Formula, Symmetry, System, Method, Remark, Result
(31-1) monoclinic Sc6PS5 surface, C2/m, -, ML-RPBE, -, RPBE adsorption energy of OH -1.15 eV
orthorhombic Nb6Mo5Zn intermetallic, Immm, -, ML-r2SCAN meta-GGA, -, ΔEf -0.09 eV atom⁻¹
Pm-3m TbMg(100) on I4/mmm Bi2O2Se(103), -, -, ML-r2SCAN+rVV10 with HSE06 band edges, this method failed a lab check; 4f levels left out, n-type SBH -0.51 eV
rhombohedral niobium chromium carbide (NbCrC2), R-3m, (10-14) surface plane, an ML model of the study of adsorption in HSE06 (starting from r2SCAN's structures), -, hybrid-DFT (HSE06) adsorption energy for *H -0.19 eV
Ti68W16Cu16 metallic glass, -, -, ML-r2SCAN meta-GGA, a learned potential made the glass, energy of formation ΔEf 0.12 eV atom⁻¹
monoclinic Cu2ZrSe2S, C2/m, "neutral point defect V_Zr, Zr-rich regime", ML-r2SCAN meta-GGA, -, formation enthalpy 5.95 eV
amorphous 70.1SiO2·25.3Al2O3·4.5Y2O3, -, -, ML-r2SCAN with HSE06's shift, a learned potential made the glass; this method failed a lab check, estimated Tauc-plot optical bandgap 6.50 eV
rhombohedral RuMg3 intermetallic, R32, -, ML-DFT (PBEsol), -, room-temperature resistivity 36.5 micro-ohm cm
Ba2ScInTe5, Cmc21, -, ML-HSE06 hybrid DFT, -, estimated Eg 1.43 eV
orthorhombic GeHF, Pna21, -, ML-r2SCAN meta-GGA, -, estimated Eg 3.59 eV
bilayer Mn2NiSe4, -, -, ML-r2SCAN+rVV10, this method failed a lab check, energy per unit area required to separate the layers 0.471 J/m2
monoclinic U6VSb5Te2S4, P2/m, -, ML-r2SCAN+rVV10, -, rigidity modulus 39.3 GPa
"SiGe (96.875% Ge)/Al0.875Ga0.125As0.75Sb0.25 interface, coherently strained to (110)-oriented In0.3125Ga0.6875As", -, -, ML-HSE06+SOC, this method failed a lab check, valence band lineup (Si0.03125Ge0.96875 measured from Al0.875Ga0.125As0.75Sb0.25) 0.85 eV
La3Al2, Imm2, -, ML-r2SCAN meta-GGA, -, incompressibility 42.3 GPa
LaZn5, P6/mmm, (10-10) surface, ML-RPBE, -, O adsorption energy (RPBE) -2.18 eV
monoclinic ruthenium germanide (Ru3Ge), P21/m, (100) surface plane, ML-r2SCAN meta-GGA, -, surface energy γ 1.94 J/m2